# Approximate values from a learned model for known or invented materials (not simulated directly)

Crystal & Symmetry & Theory & Result \\
\hline
Rb$_{3}$In$_{5}$Bi$_{6}$Se$_{8}$S$_{10}$ & C2/m & ML-r2SCAN & Poisson ratio 0.28 \\
TiNb$_{2}$V$_{2}$P$_{6}$ & Cmmm & ML-r2SCAN & elastic constant (C13) 97 GPa \\
Mg$_{2}$ReAl$_{3}$ & R$\bar{3}$m & ML-r2SCAN+rVV10 & density 5.1 g/cm³ \\
Sc$_{4}$CuAg$_{3}$Sb$_{6}$Au$_{2}$ & Fmm2 & ML-r2SCAN & longitudinal sound speed 3.8 km/s \\